Machine-learning estimates, not calculations

With ML-r²SCAN+rVV10, we obtain for Pb(001) deposited on AlN(10−10) (wurtzite structure) (remark: this method failed its lab check) a work of separation of 0.95 J/m².